compound; space group; method; resistivity times mean free path along worst axis [×10⁻¹⁶ Ω m²]
BaCaSi₄; Pbam, orthorhombic; ML-r²SCAN; 47